Surrogate-model predictions

At the surrogate HSE06 level, the Zn_Al-F_i pair in rhombohedral LaAlO3 (R-3c) (remark: shallow levels aren't counted) shows a thermodynamic -1/-2 level above the valence band of 1.22 eV.
According to surrogate HSE06, N migration by the interstitial mechanism in ZnS (F-43m) (zinc-blende, charge 0) has an activation energy for migration of 1.59 eV.
According to estimated r2SCAN, Sn migration by the interstitial mechanism in CaF2 (Fm-3m) (fluorite-type, charge +2) has a diffusion barrier of 1.75 eV.
According to ML-estimated HSE06, O substituting for C paired with interstitial Cl in 4H-SiC (P63mc) has a binding energy (positive if they attract) (O_C(+2) + Cl_i(+1) → O_C–Cl_i(+3)) of -0.64 eV.
According to ML-estimated HSE06, Ga at a site normally held by Sc as a nearest neighbour of the Br_O substitutional defect in C-type Sc2O3 has a neutral complex dissociation energy of 1.12 eV.
At the ML-predicted HSE06 level, a complex of substitutional Fe on the Ga site and Al occupying one Ga site at nearest-neighbour separation in beta-Ga2O3 (remark: shallow levels aren't counted) shows a ε(0/-1) − E_V of 3.78 eV.
At the ML-predicted HSE06 level, lithium replacing a lanthanum atom next to a titanium atom occupying a lanthanum site in hexagonal La2O3 shows a binding energy (positive if they attract) (Fermi level at the conduction band's bottom) of 0.08 eV.
According to estimated HSE06, the interstitial In atom, q = +1 in CdTe (F-43m) (zinc-blende) has a migration barrier of 0.92 eV.
According to estimated HSE06, Mg on Hf's site next to Te on O's site in monoclinic HfO2 (P21/c) (remark: shallow levels aren't counted) has a transition level below conduction band (+4/+2) of 4.3 eV.
At the ML-estimated HSE06 level, a complex of arsenic at an oxygen site and an oxygen atom occupying a tin site in litharge-type SnO shows a binding energy when E_F lies at the conduction band's bottom of 1.11 eV.
According to ML-predicted HSE06, the Cd_Zn substitutional defect paired with Cl substituting for Se at nearest-neighbour distance in zinc-blende ZnSe has an equilibrium binding energy at the valence band's top of 0.19 eV.
According to estimated HSE06, the In_Hf-Mn_Hf pair in Hf0.5Zr0.5O2 in hafnia's polar orthorhombic form, with Hf and Zr in alternate (001) planes has a stabilization energy of the pair in In_Hf(-1) + Mn_Hf(-2) → In_Hf–Mn_Hf(-3) of -0.24 eV.